Machine-learning estimates, not calculations

crystal  symmetry  system  functional  remark  result
4H-SiC  P63mc  P on C's site next to interstitial vanadium (V, which isn't a vacancy)  estimated HSE06  shallow levels aren't counted  (1+/0) defect level above the top of the valence band 2.5 eV
ZnTe  F-43m, cubic  Fe_i–H_i complex  ML-estimated HSE06  -  pairing energy for Fe_i (q = 0) + H_i (q = -1) ⇌ (Fe_i–H_i) (q = -1) (isolated defects minus complex) 0.32 eV
monoclinic HfO2  P21/c  Li on Hf's site next to Si on O's site  estimated HSE06  -  pairing energy for Li_Hf (q = -3) + Si_O (q = +2) ⇌ (Li_Hf–Si_O) (q = -1) (isolated defects minus complex) 3.56 eV
cubic Y2O3  Ia-3  Zn on Y's site next to interstitial Ni  surrogate HSE06  shallow levels aren't counted  (2+/1+) defect level below the bottom of the conduction band 4.69 eV
w-AlN  -  Te_N–Mn_i complex  surrogate HSE06  shallow levels aren't counted  (4+/3+) defect level above the top of the valence band 0.4 eV
C  Fd-3m, cubic  N_C–F_i complex  ML-estimated HSE06  shallow levels aren't counted  (1−/2−) defect level above the top of the valence band 5.21 eV
rhombohedral AlLaO3  -  C_O–Zn_La complex  ML-estimated HSE06  -  pairing energy for C_O (q = -1) + Zn_La (q = -1) ⇌ (C_O–Zn_La) (q = -2) (isolated defects minus complex) 0.63 eV
Cu2O  Pn-3m  Hf migration by the interstitial mechanism, cuprite, charge +2  surrogate r2SCAN  -  migration barrier 0.91 eV
GeO2  P42/mnm, tetragonal  vacancy-assisted diffusion of substitutional Ca on Ge sites, rutile, 6- charge state  ML-estimated HSE06  -  migration barrier 2.45 eV
sapphire (Al2O3)  -  W_Al–Al_i complex  surrogate HSE06  shallow levels aren't counted  (3+/2+) defect level above the top of the valence band 4.51 eV
zinc-blende InP  -  Na_In–Sr_In complex  ML-predicted HSE06  shallow levels aren't counted  (2−/3−) defect level above the top of the valence band 0.85 eV
MgO  Fm-3m, cubic  Sc_Mg–Co_i complex  ML-estimated HSE06  shallow levels aren't counted  (1+/0) defect level above the top of the valence band 5.38 eV